ML-r2SCAN+rVV10 predicts that the Pd (001)/TeO₂ (101) interface (remark: this method failed a lab check) has a contact angle of 120 degrees.

ML-r²SCAN gives Ta₃W₂Au₂ (space group P1̄) a colour CIELAB (L*) of 79.6.

ML-r2SCAN shifted to the HSE06 gap+SOC predicts that BiTeCl (space group P3m1) has a birefringence at long wavelengths of 0.43.

ML-r2SCAN+D4 gives BeSbGe (space group P3m1) a volume of 22.4 Å³ per atom.

ML-r2SCAN+rVV10 predicts that HgMgS₂ (space group P4̄m2) has a Young's modulus of 47.6 GPa.

ML-r2SCAN+rVV10 predicts that La₂CCl (space group R3̄m) has a Young's modulus of 93 GPa.

ML-r²SCAN gives Ag2In2Te3S (space group C2) (at 300 K) a median speed (heat carriers) of 1.41 km/s.

ML-r2SCAN with HSE06 band edges predicts that Cl_{O} in TiO₂ (space group P2₁/c) (optimal growth conditions for forming the defect) (remark: further charges may be stable) has a formation energy with Fermi level at valence band top (charge -1) of 7.11 eV.

ML-r²SCAN predicts that ScHfAu6 (space group C2/m) has a volume of 18.0 Å³ per atom.

ML-r2SCAN+rVV10 shifted to the HSE06 gap gives RbK₂TaSe₄ (space group I4̄2m) a direct absorption at 589 nm of 0.0 per μm.

ML-HSE06 predicts that Ir₂Si₂O₇ (space group P31c) has a predicted least direct gap of 3.53 eV.

ML-r²SCAN gives Ce₆AgTe₁₀Se₂ (space group Pnma) a magnetisation of 0.062 T.

ML-r²SCAN predicts that Ni₂ZnRh₂ (space group R3m) has a plasmonic quality −ε1/ε2 at 633 nm of 0.52.

ML-r2SCAN+rVV10 predicts that Ba₂CdCaTe₄ (space group P2/m) has a vibrational free energy (200 K) of -26.9 meV/atom.

ML-r²SCAN gives La4Ir7Pd16Rh (space group P21/c) an interband ε2 (3 eV) of 14.4.

ML-r²SCAN gives ThCo₂Al (space group Pmma) a spin polarisation of current of 24 %.